Surrogate-model predictions

Compound	Theory	Remark	Interface separation energy [J m⁻²]
I4/mmm TaNi2(001) on I4/mmm Y2BiO2(101)	ML-estimated r²SCAN+rVV10	-	1.98
P42/ncm AuBr(001) on Fm-3m NaF(100)	ML-estimated r²SCAN+rVV10	-	0.17
P6/mmm LaGa2(10-12) on C2/m BiSe2(100)	ML-estimated r²SCAN+rVV10	this method failed a lab check: work of separation	2.47
Im-3m Li(110) on P63/mmc BaAgP(10-12)	ML-estimated r²SCAN+rVV10	this method failed a lab check: work of separation	1.12
Pm-3m FeCo(110) on P63/mmc MoSe2(0001)	ML-estimated r²SCAN+rVV10	this method failed a lab check: work of separation	1.31
VH₂(111)/TbMg(100) interface	ML-estimated r²SCAN+rVV10	-	2.52
Zr₅Te₄(100)/NiB(110) interface	ML-estimated r²SCAN+rVV10	-	2.72
Pna21 CdP2(100) on Fm-3m MgS(100)	ML-estimated r²SCAN+rVV10	-	0.53
HfB₂(112̄0)/BaCu₂O₂(100) interface	ML-estimated r²SCAN+rVV10	this method failed a lab check: work of separation	2.58
Fm-3m CsH(110) on F-43m ScAuSn(110)	ML-estimated r²SCAN+rVV10	-	1.23
Ca₂Nb₂O₇(110)/PbTi₃O₇(100) interface	ML-estimated r²SCAN+rVV10	-	1.13
hexagonal CdSe(112̄0)/Ba₂ZnSb₂(010) interface	ML-estimated r²SCAN+rVV10	-	0.8
TiAl₃(001)/ZnO(112̄0) interface	ML-estimated r²SCAN+rVV10	this method failed a lab check: work of separation	2.71
LaPb₃(100)/Nb₃B₂(100) interface	ML-estimated r²SCAN+rVV10	-	2.31
Fm-3m Ir(100) on R-3m Bi(0001)	ML-estimated r²SCAN+rVV10	-	2.8
LaSe(100)/V₃Ge(100) interface	ML-estimated r²SCAN+rVV10	-	1.79